ML-r2SCAN+rVV10 predicts that the (101) surface of Sr2YGaO5 (space group Cm) (from the bulk band edges) has a valence band maximum below the vacuum level of 5.03 eV.

ML-HSE06 gives the (010) surface of Ti3WN6 (space group Cmc21) (from the bulk band edges) a valence band maximum below the vacuum level of 6.76 eV.

ML-r²SCAN gives a H24C17N7ClO2(10-10) slab (space group P-3) (from the bulk band edges) a valence band maximum below the vacuum level of 5.65 eV.

ML-r2SCAN+rVV10 predicts that an In2CaS4(0001) slab (space group R-3m) (from the bulk band edges) has a valence band maximum below the vacuum level of 5.62 eV.

ML-HSE06 predicts that a Pb3SrSe4(100) slab (space group I4/mmm) (from the bulk band edges) has a valence band maximum below the vacuum level of 4.40 eV.

ML-HSE06 gives an In2Ba4Se2S5(001) slab (space group P4/mbm) (from the bulk band edges) a valence band maximum below the vacuum level of 6.42 eV.

ML-r²SCAN gives a Cu2SrSiS4(01-12) slab (space group P3121) (from the bulk band edges) a valence band maximum below the vacuum level of 5.00 eV.

ML-r2SCAN+rVV10 gives a Co5Nb4Sb5(210) slab (space group I-4) (from the bulk band edges) a valence band maximum below the vacuum level of 4.86 eV.

ML-r2SCAN+U gives a SnZnF4(110) slab (space group P-1) (from the bulk band edges) a valence band maximum below the vacuum level of 6.41 eV.

ML-r²SCAN gives a HfPr2Te5(100) slab (space group Pnma) (from the bulk band edges) (remark: 4f levels left out) a valence band maximum below the vacuum level of 4.58 eV.

ML-r²SCAN gives a CaLi2P2(112) slab (space group I4/mmm) (from the bulk band edges) a valence band maximum below the vacuum level of 3.54 eV.

ML-HSE06 predicts that the (10-10) surface of NiCrO2 (space group P63/mmc) (from the bulk band edges) has a valence band maximum below the vacuum level of 5.73 eV.

ML-HSE06 gives an In2Mn2O7(110) slab (space group Fd-3m) (from the bulk band edges) a valence band maximum below the vacuum level of 7.01 eV.

ML-HSE06 gives the (20-1) surface of Mg4MoWO10 (space group C2/m) (from the bulk band edges) a valence band maximum below the vacuum level of 8.58 eV.

ML-HSE06 predicts that a wurtzite NH4F(11-20) slab (from the bulk band edges) has a valence band maximum below the vacuum level of 8.66 eV.

ML-r2SCAN+rVV10 gives a Se5S(20-1) slab (space group C2) (from the bulk band edges) a valence band maximum below the vacuum level of 5.21 eV.

ML-r²SCAN gives an Al4As2O9(100) slab (space group Pbam) (from the bulk band edges) a valence band maximum below the vacuum level of 6.28 eV.

ML-HSE06 gives a BaKAsO4(001) slab (space group I4mm) (from the bulk band edges) a valence band maximum below the vacuum level of 5.45 eV.

ML-r²SCAN gives a SnSrO3(100) slab (space group Pnma) (from the bulk band edges) a valence band maximum below the vacuum level of 6.91 eV.

ML-HSE06 gives a CdGeAs2O8(101) slab (space group C2/m) (from the bulk band edges) a valence band maximum below the vacuum level of 9.04 eV.

ML-r2SCAN+rVV10 gives a Tl8ScNd7Se2S14(110) slab (space group C2/c) (from the bulk band edges) (remark: 4f levels left out) a valence band maximum below the vacuum level of 4.68 eV.

ML-HSE06 predicts that the (100) surface of NaCa2H6WN5 (space group P21/c) (from the bulk band edges) has a valence band maximum below the vacuum level of 4.62 eV.

ML-HSE06 predicts that the (011) surface of AgCuCdSiS4 (space group Pc) (from the bulk band edges) has a valence band maximum below the vacuum level of 5.99 eV.

ML-r2SCAN+U gives a Fe3Mn3C3OF20(010) slab (space group C2/c) (from the bulk band edges) a valence band maximum below the vacuum level of 6.80 eV.

ML-HSE06 predicts that a stannite SnFeCu2S4(101) slab (from the bulk band edges) has a valence band maximum below the vacuum level of 6.07 eV.

ML-r²SCAN predicts that the (101) surface of CdCu2O3 (space group Cmmm) (from the bulk band edges) has a valence band maximum below the vacuum level of 5.01 eV.

ML-HSE06 predicts that the (001) surface of LaGaO3 (space group Pnma) (from the bulk band edges) has a valence band maximum below the vacuum level of 7.16 eV.

ML-r2SCAN+rVV10 predicts that a HfCdCs2S4(112) slab (space group Fddd) (from the bulk band edges) has a valence band maximum below the vacuum level of 5.65 eV.

ML-r²SCAN gives a HgBe2P2O8(001) slab (space group P-1) (from the bulk band edges) a valence band maximum below the vacuum level of 7.67 eV.

ML-HSE06 predicts that a Ba3BP3(101) slab (space group Pnma) (from the bulk band edges) has a valence band maximum below the vacuum level of 2.99 eV.

ML-HSE06 predicts that a SnNiF6(01-12) slab (space group R-3) (from the bulk band edges) has a valence band maximum below the vacuum level of 10.64 eV.

ML-HSE06 predicts that the (112) surface of K2CaEuSb2 (space group P-4m2) (from the bulk band edges) has a valence band maximum below the vacuum level of 3.18 eV.